Output of a DFT surrogate

Compound & Space group & Theory & Remark & Predicted band gap [eV] \\
\hline
Ba₄Pr₃Mg₃Nb₃Mo₂O₂₄ & P4/n & ML-HSE06 & 4f levels left out & 1.58 \\
Ra₃P₂Si₂Te & Pbca & ML-HSE06 & - & 1.80 \\
Rb₂WO₃(TeO₃) & Pnma & ML-HSE06 & - & 4.72 \\
Hf₆ZrAl & Amm2 & ML-HSE06 & - & 0.00 \\
PdInAl & Cmcm & ML-HSE06 & - & 0.00 \\
BiSbSe₃ & Pnma & ML-G₀W₀@HSE06 with spin-orbit coupling & - & 1.09 \\
Rb₄MnBr₆ & R3̄c & ML-HSE06 & - & 4.70 \\
Sr2AmAlO5 & Fmmm & ML-HSE06 & - & 2.72 \\
GdLaO3 & Imma & ML-GW (G₀W₀@r²SCAN) & - & 5.77 \\
Cd2PAt & I-42d & ML-HSE06 & - & 1.43 \\
Hf₂NbTe₆ & C2/m & ML-HSE06 & - & 0.00 \\
K₂Na₆MgZn₃O₈ & P2₁/c & ML-G0W0 with spin-orbit coupling & - & 4.28 \\
BaSr₂F₈ & Immm & ML-HSE06 & - & 2.43 \\
Ti₃Sn₂O₈ & R3̄c & ML-HSE06 & - & 2.31 \\
HgYIO₆ & P3̄1c & ML-HSE06 & - & 2.67 \\
Rb₃TlInBi₃Te₈ & I4̄ & ML-DD-r²SCANH with spin-orbit coupling & - & 1.12 \\
Ca2CuN2 & I4/mmm & ML-GW (G₀W₀@r²SCAN) & - & 0.60 \\
Cd₂WMoO₆ & P2₁/c & ML-HSE06 & - & 0.62 \\
GdErZn₂Pt₂ & P6₃mc & ML-HSE06 & 4f levels left out & 0.00 \\
CuZnCr₄Te₈ & F4̄3m & ML-HSE06 & - & 0.00 \\
Ac₂PdSiO₆ & Cmm2 & ML-HSE06 & - & 3.05 \\
PdNi6Sb & P4/mmm & ML-HSE06 & - & 0.00 \\
La₂MnScO₆ & P2₁/c & ML-HSE06 & - & 2.80 \\
diterbium trioxide & C2/c & ML-HSE06 & 4f levels left out & 5.50 \\
Pt2Ga2Al & P-3m1 & ML-HSE06 & - & 0.00 \\
Cs₆CdGa₄PtS₁₁ & P2₁ & ML-HSE06 & - & 3.16 \\
Ca₄Gd₃Ta₅O₂₁ & Fd3̄m & ML-HSE06 & - & 4.63 \\
Pd₂Ga₂O₇ & C2/m & ML-HSE06 & - & 2.68 \\
Ca16Te9Se4S3 & P21 & ML-HSE06 & - & 2.56 \\
Li₂Ca₃N₆ & P6₃/mcm & ML-HSE06 & - & 0.00 \\
C22H16Mn2N6O8 & P-1 & ML-HSE06 & - & 3.25 \\
Hg₅Ta₄O₁₅ & P1 & ML-HSE06 & - & 2.62 \\